Estimated by a model fitted to DFT

| crystal | symmetry | system | functional | result |
|---|---|---|---|---|
| zinc-blende GaSb | - | Ca_Ga–V_Ga complex carrying total charge -2 | surrogate HSE06 | migration barrier 1.96 eV |
| Sc2O3 | Ia-3 | Sn migration by the interstitial mechanism, bixbyite, charge +2 | estimated r2SCAN | rate-limiting migration barrier 1.65 eV |